Surrogate-model predictions for real and hypothetical materials

ML-r²SCAN predicts that the CdZrO3 (10-12) surface (No. 156) has a surface energy per unit area of 1.2 J/m^2.

ML-r²SCAN+U predicts that the Sr4MnSn3O12 (110) surface (No. 229) has a surface energy per unit area of 1.4 J/m^2.

ML-r²SCAN predicts that the Zn2Ni3TiO8 (11-1) surface (No. 12) has a surface energy per unit area of 1.3 J/m^2.

ML-r²SCAN gives the Ca2Sn3Se8 (010) surface (No. 12) a surface energy per unit area of 0.3 J/m^2.

ML-r²SCAN gives the Cs2LiInO3 (10-1) surface (No. 11) a surface energy per unit area of 0.3 J/m^2.

ML-r²SCAN+rVV10 gives the GeSiO4 (001) surface (No. 82) a surface energy per unit area of 1.6 J/m^2.

ML-r²SCAN gives the BaPbHf2(BO3)4 (01-15) surface (No. 167) a surface energy per unit area of 0.9 J/m^2.

ML-r²SCAN predicts that the Ag2Zn2Mo3O12 (110) surface (No. 1) has a surface energy per unit area of 0.4 J/m^2.

ML-r²SCAN gives the Sr5Ga2Si4As6Pt3 (121) surface (No. 25) a surface energy per unit area of 0.7 J/m^2.

ML-GGA-PBEsol gives the Ca6Au3N (101) surface (No. 84) a surface energy per unit area of 0.7 J/m^2.

ML-r²SCAN gives the GaRh2O6 (110) surface (No. 136) a surface energy per unit area of 1.3 J/m^2.

ML-r²SCAN+rVV10 gives the (11-20) surface of RaSrTi2O6 (R3m) a surface energy per unit area of 1.3 J/m^2.